Estimates, from a fitted model

# ML-estimated bandgap [electron volts]; ML-estimated thermal conductivity [W/mK]; ML-estimated atomic volume Ω [Å³/atom]; ML-estimated heat of formation [eV/atom]
ScW2BiO9 | 3.2, 1.56, 13.27, -2.36
BiHo1.2Lu1.8Se6 | 0.9, 0.76, 26.1, -1.55
Ag2Cs2HfS4 | 2.9, 0.57, 28.3, -1.22
Gd3NaP2S10 | 2.9, 1.05, 22.1, -1.47
BiFe0.986Co0.014O3 | 2.3, 3.47, 12.94, -1.47
Er0.99Sm0.01TaO4 | 5.1, 2.80, 12.17, -3.57
Cs4SbAs3Se7 | 1.6, 0.453, 35.0, -0.75
BaTbTe3Tl | 1.4, 0.67, 36.1, -1.43
ScKSe2 | 2.4, 2.75, 25.8, -1.84
Li0.9Rb0.1Br (Fm-3m) | 7.2, 1.07, 23.3, -1.85
Al0.6Cs3B0.4P2 | 1.8, 0.71, 36.7, -0.61
Mn0.0021In0.9979N (P6_3mc) | 0.8, 85, 15.34, -0.08
AgTeBr | 1.6, 0.336, 29.3, -0.30
AgYbGeS4 | 2.1, 1.23, 22.0, -1.03
HfS0.7O1.3 | 4.0, 6.0, 14.06, -3.20
CuNiS4Si | 1.0, 1.63, 17.23, -0.60